Estimates for ideal, clean interfaces

film of BaZrO3(110) (Pm-3m) on PtGeSe(010) (Pca2_1) | estimated r2SCAN+rVV10 | W_sep 0.53 J/m^2